# Estimates from a network trained on simulations for possibly hypothetical materials (not simulated directly)

With ML-DFT-r2SCAN, we obtain for a (11-22)-oriented surface of Zr5Pb3 (space group P63/mcm, #193) a work function of 3.86 eV.

With ML-r2SCAN+rVV10, we obtain for a (100)-oriented surface of molybdenum dinitride (space group Fd-3m, #227) an E_vac − E_VBM of 5.89 eV.

Calculations on Li2HAsO4·6H2O (space group Cc, #9) with ML-DFT-r2SCAN (remark: without LO-TO splitting) yield a highest-frequency Γ mode without LO–TO splitting of 3551 cm⁻¹.

Calculations on an isolated As solute atom in elemental antimony (space group R-3m, #166) with ML-r2SCAN+rVV10 yield an E_sol relative to the pure solute element of 0.11 eV.